Estimated by a model fitted to DFT

crystal & theory & remark & result \\
\hline
Zr$_2$Se(100) on top of cubic C(110) & surrogate r²SCAN+rVV10 & this method failed a lab check: work of separation & work of separation per unit area 3.03 J m-2 \\
Pn-3m Ag2O(100) on Pm-3m CsBr(110) & surrogate r²SCAN+rVV10 & - & work of separation per unit area 0.75 J m-2 \\
Ti$_5$Se$_4$(110) on top of tetragonal GeO$_2$(101) & surrogate r²SCAN+rVV10 & this method failed a lab check: work of separation & work of separation per unit area 1.61 J m-2 \\
AlB2-type YSi$_2$(11$\bar{2}$0) on top of CrSb(10$\bar{1}$0) & surrogate r²SCAN+rVV10 & - & work of separation per unit area 1.27 J m-2 \\
C2/m TaSb2(20-1) on Cmcm NiB(110) & surrogate r²SCAN+rVV10 & - & work of separation per unit area 2.05 J m-2 \\
Ba(110) bonded to B-terminated Ta$_2$B(001) & surrogate r²SCAN+rVV10 & this method has passed no lab check, and failed one on pairs that react & interface separation energy 2.16 J m-2 \\
Pt$_2$Si(112) on top of W$_5$Si$_3$(110) & surrogate r²SCAN+rVV10 & - & work of separation per unit area 3.67 J m-2 \\
CuBS$_2$(101) on top of tetragonal HfO$_2$(001) & surrogate r²SCAN+rVV10 & - & work of separation per unit area 0.84 J m-2 \\